Properties predicted by machine learning for real and hypothetical materials (not simulated directly):

With ML-r2SCAN+rVV10, we obtain for triclinic Ag$_{6}$PtI$_{10}$ [P$\bar{1}$] an elastic constant (C11) of 33 GPa.
Calculations on hexagonal CuGa$_{2}$Se$_{3}$O [P6$_{3}$/mcm] with ML-r2SCAN yield an elastic constant (C11) of 109 GPa.
With ML-r2SCAN, we obtain for Y5Mg4Ag [P4/mmm] an elastic constant (C11) of 65 GPa.
Calculations on Nb36RhSi23 [Pmm2] with ML-r2SCAN yield an elastic constant (C11) of 371 GPa.
Calculations on orthorhombic Y$_{2}$CoRhGa [Imm2] with ML-r2SCAN yield an elastic constant (C11) of 159 GPa.
With ML-r2SCAN, we obtain for Pd3Mg3PtIn2 [P-62m] an elastic constant (C11) of 171 GPa.
With ML-r2SCAN, we obtain for Li2CaAgSn8 [P1] an elastic constant (C11) of 65 GPa.
Calculations on monoclinic Cu$_{2}$Ru$_{2}$O$_{5}$ [P2$_{1}$] with ML-r2SCAN yield an elastic constant (C11) of 235 GPa.